Properties predicted by machine learning for real and hypothetical materials (not calculations)

Within ML-r²SCAN, amorphous Fe-Co-Hf (43 at.% Co and 12 at.% Hf, balance Fe) (remark: a learned potential made the glass) is found to have a formation energy of 0.00 eV/atom. Within ML-r²SCAN, amorphous Ni-Zr-Si (43 at.% Zr and 12 at.% Si, balance Ni) (remark: a learned potential made the glass) is found to have a formation energy of -0.45 eV/atom.